Q: What does ML-r2SCAN+rVV10 give for ordered LuNi₂Sn₀.₅Ge₁.₅ in C2/m?
A: The mean sound speed is 2.56 km/s.

Q: What does ML-r2SCAN give for HfCu₅In in R3̄m?
A: The mean sound speed is 2.49 km/s.

Q: What does ML-r2SCAN give for Ta₂Ti₇Mn₂CoAs₄ in F4̄3m?
A: The mean sound speed is 3.68 km/s.

Task: estimate the ML-r2SCAN result for YFe2Ga5 in I4/mmm.
Answer: mean sound speed 3.16 km/s

Task: estimate the ML-r2SCAN result for Ca₂IrPt₃In₄ in P4̄m2.
Answer: mean sound speed 1.57 km/s

Q: What does ML-r2SCAN give for V₂MnZn₉ in P4/mmm?
A: The mean sound speed is 3.24 km/s.

Q: What does ML-r2SCAN give for Sr₂PdZn₇ in P4̄m2?
A: The mean sound speed is 1.92 km/s.

Task: estimate the ML-r2SCAN+rVV10 result for HfCaV₃Te₈ in R3m.
Answer: mean sound speed 1.86 km/s

Task: estimate the ML-r2SCAN result for BaBi2B4O10 in P-1.
Answer: mean sound speed 2.56 km/s

Q: What does ML-r2SCAN give for Zr₃AuPt₂Zn₂In in Amm2?
A: The mean sound speed is 2.58 km/s.

Task: estimate the ML-r2SCAN result for Ca₂RuNiO₄ in Amm2.
Answer: mean sound speed 3.78 km/s

Q: What does ML-r2SCAN give for W₂CuAl₃ in P6₃/mmc?
A: The mean sound speed is 3.98 km/s.

Task: estimate the ML-r2SCAN+rVV10 result for Sr₄P₂O in P1̄.
Answer: mean sound speed 2.92 km/s

Q: What does ML-r2SCAN give for SrRhAuGe₂ in P4/nmm?
A: The mean sound speed is 2.22 km/s.

Q: What does ML-r2SCAN give for Nb₈Rh₂₃Ir in P4/mmm?
A: The mean sound speed is 4.01 km/s.

Q: What does ML-r2SCAN give for Mg2TiCu2SeO8 in R3m?
A: The mean sound speed is 3.66 km/s.

Task: estimate the ML-r2SCAN result for Ce₂CuGa₈ in P4/mmm.
Answer: mean sound speed 2.82 km/s

Q: What does ML-r2SCAN give for YbFe₄F₁₂ in Im3̄?
A: The mean sound speed is 3.18 km/s.

Task: estimate the ML-r2SCAN+rVV10 result for PtAuTe₄ in C2/m.
Answer: mean sound speed 2.00 km/s

Q: What does ML-r2SCAN give for Fe₂Zr₇ in Fmmm?
A: The mean sound speed is 2.69 km/s.

Task: estimate the ML-r2SCAN result for Y₂Al₈VCu₂ in Cmcm.
Answer: mean sound speed 4.39 km/s

Task: estimate the ML-r2SCAN result for Sr₂YCu₂AlO₇ in Ima2.
Answer: mean sound speed 3.93 km/s

Task: estimate the ML-r2SCAN result for Mo₆Ni₆C in P3m1.
Answer: mean sound speed 4.04 km/s

Task: estimate the ML-r2SCAN result for Nd₃Sc₃Zn₉Ni₄Mo₃ in P3m1.
Answer: mean sound speed 2.77 km/s